Estimates for ideal, clean interfaces

R-3m NaTmS2(10-14) on Fm-3m Li2Te(110) | ML-r²SCAN+rVV10 | separation work 0.5 J m⁻²
Ba3SnO(100)/orthorhombic BaTiO3(100) stack | ML-r²SCAN+rVV10 (remark: this method failed a lab check: work of separation) | separation work 2.8 J m⁻²
Sr2Ta2O7(010)/Sb2Se3(100) stack | ML-r²SCAN+rVV10 | separation work 0.3 J m⁻²
Mg2GeO4(111)/Cs2PtC2(10-10) stack | ML-r²SCAN+rVV10 | separation work 0.8 J m⁻²
rhombohedral Ga2O3(10-11)/BeSiN2(010) stack | ML-r²SCAN+rVV10 | separation work 2.3 J m⁻²
V2GaC(0001)/GaAs(111)B stack | ML-r²SCAN+rVV10 (remark: this method failed a lab check: work of separation) | separation work 3.4 J m⁻²
CaAgAs(10-10)/CaCrO4(100) stack | ML-r²SCAN+rVV10 | separation work 0.9 J m⁻²
WP2(021)/HgIn(10-14) stack | ML-r²SCAN+rVV10 | separation work 1.4 J m⁻²